Neural-network predictions for known or invented materials (not calculations):

Task: estimate the ML-r2SCAN+rVV10 result for Cs2NaSmCl6 (space group Fm-3m) (at a temperature of 300 K).
Answer: lattice contribution to thermal conductivity in the isotopically pure limit 0.58 W/mK